Estimates, from a fitted model

Each compound, then its ML-estimated minimum direct gap [eV]
Mn2Te3Ir2O13, 1.75